Estimated by a model fitted to DFT

HfSiO4 (space group I41/amd), V_O–Zn_Hf by ML-predicted HSE (remark: shallow levels aren't counted) → transition level above valence band (+2/+1) 0.42 eV
bixbyite In2O3, N_O–Cd_In by ML-predicted HSE (remark: shallow levels aren't counted) → transition level above valence band (+2/+1) 1.86 eV
theta-Al2O3 (space group C2/m), Zr_Al–C_O by surrogate HSE (remark: shallow levels aren't counted) → transition level above valence band (+3/+2) 1.71 eV
cubic Y2O3 (space group Ia-3), Cu_i–W_Y by ML-predicted HSE (remark: shallow levels aren't counted) → transition level above valence band (+1/0) 4.38 eV
rutile GeO2 (space group P42/mnm), Te_O–Mg_Ge by estimated HSE (remark: shallow levels aren't counted) → transition level above valence band (+4/+2) 0.81 eV
monoclinic HfO2 (space group P21/c), W_Hf–P_Hf by ML-predicted HSE (remark: shallow levels aren't counted) → transition level above valence band (-3/-4) 5.45 eV
m-ZrO2, Ge_Zr–Be_Zr by ML-HSE (remark: shallow levels aren't counted) → transition level above valence band (-2/-4) 4.01 eV
Si, N_i–Au_Si by ML-predicted HSE (remark: shallow levels aren't counted) → transition level above valence band (0/-1) 0.73 eV
zinc-blende SiGe, H_i–Au_Ge, long-range-ordered alloy by ML-predicted HSE (remark: shallow levels aren't counted) → transition level above valence band (0/-1) 0.56 eV
4H-SiC, Si-site vacancy neighboring a vanadium-on-C substitution by ML-estimated HSE (remark: shallow levels aren't counted) → transition level above valence band (-1/-2) 2.3 eV
beta-Si3N4 (space group P63/m), Ca on Si's site next to interstitial C by ML-HSE (remark: shallow levels aren't counted) → transition level above valence band (0/-1) 2.32 eV
rutile TiO2, Br_O–Ba_Ti by ML-HSE (remark: shallow levels aren't counted) → transition level above valence band (+1/-1) 1.02 eV
quartz (SiO2) (space group P3221), Fe_i–Sc_Si by surrogate HSE (remark: shallow levels aren't counted) → transition level above valence band (0/-1) 5.41 eV
rhombohedral LaAlO3 (space group R-3c), Na on La's site next to interstitial N by ML-estimated HSE (remark: shallow levels aren't counted) → transition level above valence band (+2/+1) 0.68 eV
C (space group Fd-3m), H_i–P_C by ML-estimated HSE (remark: shallow levels aren't counted) → transition level above valence band (+2/+1) 0.53 eV
GaSb, K_i–P_Sb by ML-HSE (remark: shallow levels aren't counted) → transition level above valence band (+1/-1) 0.73 eV
monoclinic Ga2O3, Mo_Ga–Cl_O by ML-estimated HSE (remark: shallow levels aren't counted) → transition level above valence band (+4/+3) 1.02 eV
ZnTe, La_Zn–C_Te by ML-HSE (remark: shallow levels aren't counted) → transition level above valence band (+1/-1) 0.11 eV
GaP, Ga_i–Se_P by ML-predicted HSE (remark: shallow levels aren't counted) → transition level above valence band (+4/+2) 0.02 eV
zircon-type ZrSiO4, V_O–Re_Si by surrogate HSE (remark: shallow levels aren't counted) → transition level above valence band (0/-1) 4.8 eV
HfZrO4 (space group Pc), Na_Hf–La_Zr, long-range-ordered alloy by ML-estimated HSE (remark: shallow levels aren't counted) → transition level above valence band (-1/-2) 1.29 eV
rutile SnO2, Li_i–Cu_Sn by estimated HSE (remark: shallow levels aren't counted) → transition level above valence band (0/-1) 1.05 eV
AlN, Na_i–Sn_Al by ML-estimated HSE (remark: shallow levels aren't counted) → transition level above valence band (+2/0) 3.76 eV
diamond-cubic Ge (space group Fd-3m), Ba on Ge's site next to In on Ge's site by ML-predicted HSE (remark: shallow levels aren't counted) → transition level above valence band (0/-1) 0.4 eV
ZnSe, Cr_i–F_Se by surrogate HSE (remark: shallow levels aren't counted) → transition level above valence band (+2/+1) 1 eV
A-La2O3, Ti_La–C_O by ML-estimated HSE (remark: shallow levels aren't counted) → transition level above valence band (-1/-2) 4.5 eV
cubic Sc2O3 (space group Ia-3), Zn_Sc–Cl_O by ML-estimated HSE (remark: shallow levels aren't counted) → transition level above valence band (+2/+1) 0.68 eV
MgO (space group Fm-3m), interstitial Li next to interstitial O by ML-estimated HSE (remark: shallow levels aren't counted) → transition level above valence band (+2/+1) 0.21 eV
GaN, Se_N–Li_Ga by surrogate HSE (remark: shallow levels aren't counted) → transition level above valence band (0/-1) 0.85 eV
InP, As_In–Ag_In by surrogate HSE (remark: shallow levels aren't counted) → transition level above valence band (0/-1) 1.16 eV
wurtzite ZnO (space group P63mc), Li on Zn's site next to Mn on Zn's site by ML-predicted HSE (remark: shallow levels aren't counted) → transition level above valence band (+1/0) 0.68 eV